A fitted model's guesses for known or invented materials (not first-principles results)

According to ML-r2SCAN, Y₄Ru₂Ga (R3̄m) has a sunlight absorbed by an opaque piece of 45.2 %.

At the ML-r2SCAN level, V₁₂TiRu₃ (P4/mmm) shows a sunlight absorbed by an opaque piece of 34.5 %.

At the ML-r2SCAN level, La2Au6Al (P-3m1) shows a sunlight absorbed by an opaque piece of 34.5 %.

According to ML-r2SCAN, Sr3Cu2Ag (P-3m1) has a sunlight absorbed by an opaque piece of 40.4 %.

At the ML-r2SCAN level, TaAlPd (C2/c) shows a sunlight absorbed by an opaque piece of 42.2 %.

At the ML-r2SCAN+rVV10 level, La₄BiPbSe₂ (P2/m) shows a sunlight absorbed by an opaque piece of 63.4 %.

According to ML-r2SCAN, Sc₄Rh₃Pt₂ (C2/m) has a sunlight absorbed by an opaque piece of 42.1 %.

According to ML-r2SCAN, SnCuP₂ (P4/nmm) has a sunlight absorbed by an opaque piece of 46.3 %.

According to ML-r2SCAN, V₂CuAl (P2₁/m) has a sunlight absorbed by an opaque piece of 42.6 %.

According to ML-r2SCAN+rVV10, BaBiSb₂TeAu₃ (P2₁/m) has a sunlight absorbed by an opaque piece of 47.8 %.

At the ML-r2SCAN level, La₃MgZn₆Ga₂ (Fm3̄m) shows a sunlight absorbed by an opaque piece of 33.4 %.

According to ML-r2SCAN, Sr4AlGa7Ag4 (P21/m) has a sunlight absorbed by an opaque piece of 37.2 %.